At the ML-r²SCAN+rVV10 level, the tetragonal InGaAs2(001) [zincblende (100)]/orthorhombic Sb2Se3(100) interface (remark: this method failed a lab check) shows an ideal work of separation (W_sep) of 0.33 J/m².